A neutral Ag vacancy defect in Fe25Ag6S27 in P-4m2 (Ag-rich) was studied in ML-r2SCAN, where its defect formation energy equals 0.18 eV.

Within ML-r2SCAN, a neutral Si vacancy defect in MnSi (manganese monosilicide) in Pnma (Si-rich) is found to have a defect formation energy of 2.13 eV.

A neutral Mg vacancy in Mg3RuSn in Cmcm (Mg-rich) was studied in ML-r2SCAN, where its defect formation energy equals 1.03 eV.

Within ML-r2SCAN, a neutral Sr vacancy defect in Co2SrGe2 in I4/mmm (Sr-rich) is found to have a defect formation energy of 3.53 eV.

Within ML-r2SCAN, a neutral Y vacancy defect in Al12RhY4 in Im-3m (Y-rich) is found to have a defect formation energy of 3.34 eV.

Within ML-r²SCAN+rVV10, a neutral Cl vacancy defect in CdCeCl6 in C2/m (Cl-rich) is found to have a defect formation energy of 1.90 eV.

A neutral O vacancy defect in V4RbO10 in Cmcm (O-rich) was studied in ML-r2SCAN, where its defect formation energy equals 2.45 eV.

Within ML-HSE06, a neutral O vacancy in CsGe2CN3O10 in P-1 (O-rich) is found to have a defect formation energy of 1.64 eV.

A neutral Ru vacancy in Nb5ZnFe3Ru3 in R-3m (Ru-rich) was studied in ML-r2SCAN, where its defect formation energy equals 2.48 eV.

A neutral Se vacancy defect in Sc5B4Se in Immm (Se-rich) was studied in ML-r2SCAN, where its defect formation energy equals 4.28 eV.

A neutral N vacancy defect in AgTi3N in Imma (N-rich) was studied in ML-r2SCAN, where its defect formation energy equals 4.87 eV.

Within ML-r2SCAN, a neutral O vacancy defect in Sn3HfO8 in Immm (O-rich) is found to have a defect formation energy of 4.66 eV.

Within ML-r2SCAN, a neutral N vacancy in Hf2Ti6WN9 in R3m (N-rich) is found to have a defect formation energy of 0.54 eV.

A neutral O vacancy defect in NbAlCd2O6 in C2/m (O-rich) was studied in ML-r2SCAN, where its defect formation energy equals 4.84 eV.

Within ML-r²SCAN+rVV10, a neutral Sb vacancy in RbSbTe3 in P-1 (Sb-rich) is found to have a defect formation energy of 1.16 eV.

Within ML-r2SCAN, a neutral Au vacancy defect in Au3Pd2Zn2Mg3 in Pmmm (Au-rich) is found to have a defect formation energy of 0.92 eV.